Crystal; Symmetry; Case; Theory; Remark; Result
SiO2/HfO2 (amorphous, oxide dipole layer with B/Y = 75/25); -; -; ML-r²SCAN; "a learned potential made the glass; this method failed a lab check; the HfO2 is largely crystalline"; threshold shift -0.229 V
Y8Ta2In; C2/m, no. 12; -; ML-r²SCAN; -; shear modulus 25.8 GPa
Ca2CuMn2F14; C2/c, no. 15; -; ML-HSE06; -; estimated band gap 3.97 eV
CaWSnO6; C2/c, no. 15; -; ML-HSE06; -; electronic permittivity 3.77
Pb4Fe3O8Cl; Aem2, no. 39; -; ML-r²SCAN+U and HSE06; -; electronic permittivity 5.93
GaAl7Sb8; Cm; Sb vacancy; ML-r²SCAN with HSE06 band edges; further charges may be stable; transition level above valence band (0/-1) 0.65 eV
Zr3Se(0 1 0) surface; Pnma, no. 62; -; an ML model of the study of adsorption in HSE06+D4 (starting from r²SCAN's structures); -; adsorption energy of H by HSE06+D4 -1.40 eV
KHgF3; Pm-3m, no. 221; diffusion of interstitial F, ion charge: -1, path: the easiest; ML-r²SCAN on a learned potential's paths; -; migration barrier 0.14 eV